Values estimated by a neural network for materials that may not exist.

Within ML-r2SCAN meta-GGA, lanthanum yttrium zinc oxide (La₂YZnO) (C2/m, no. 12) is found to have a reflectance (633 nm) of 61 %.
ScCuReAu intermetallic (Cmmm, no. 65) was studied in ML-r2SCAN meta-GGA, where its reflectance (633 nm) equals 57 %.
Ca₄La₄ZnCo₃ intermetallic (R3m, no. 160) was studied in ML-r2SCAN meta-GGA, where its reflectance (633 nm) equals 58 %.
Within ML-r2SCAN meta-GGA, Ba2AgCo4Si3 (P-4m2) is found to have a reflectance (633 nm) of 51 %.